- Zn₂Al₃P₃Te₂ [Cmc2₁]: ML-r2SCAN+rVV10 predicted bandgap 1.83 eV
- Zr₃Be₃Co₃SiB₅ [Cmcm]: ML-DFT-r2SCAN predicted bandgap 0.00 eV
- RaRhP [P4/nmm]: ML-r2SCAN+rVV10 predicted bandgap 0.00 eV
- Ni₂MnSe₃ [C2/m]: ML-DFT-r2SCAN predicted bandgap 0.00 eV
- Nb₇S₁₂ [C2/m]: ML-r2SCAN+rVV10 predicted bandgap 0.00 eV
- Pd₆AuP₂ [C2/m]: ML-DFT-r2SCAN predicted bandgap 0.00 eV
- ScSiSe₃ [R3̄]: ML-DFT-r2SCAN predicted bandgap 1.55 eV
- Ba₄Bi₄Te₁₁ [Cmcm]: ML-r2SCAN+rVV10 predicted bandgap 0.00 eV